Estimates, from a fitted model

compound | ML-estimated κ_L [W/(m K)]
CaMgSb₂: 1.59
Pb₀.₈Ge₀.₂S: 0.59
AlBi₂Ag: 2.08
Ga₃Pd: 1.77
TmRuSb: 4.42
Pd₀.₉₉Ir₀.₀₁Sb₂ (Pa3̄, cubic): 3.96
H₁₂Li₃NiTm₃: 3.97
GaGeTe₃: 1.37
Rb₂ZnGeS₄: 1.11
Cu₀.₉Ag₀.₁InTe₂ (I4̄2d, tetragonal): 3.01
Sr0.94Sn0.12Ge3.88Sb12.08: 0.80
TeAs2F: 1.30
Tl₄SnTe₇ (P3̄m1, trigonal): 0.431
CrAs₀.₃Sb₀.₇: 5.7
AlZn₃P₃: 5.3
RuNiAl₆: 3.47
HfCoZn: 6.6
Sr₁.₄₂Ba₀.₅₈CuF₆: 1.18
CaZn₂Te₂: 1.69
Ba₄Ni₂Sb₂Te₂S₇: 0.85
AgCoPtSe4: 3.67
Ca0.98Fe3.6Ru0.4Sb12.08: 1.50
NbAlPd₂: 2.65
ZnNiN (F4̄3m, cubic): 9.7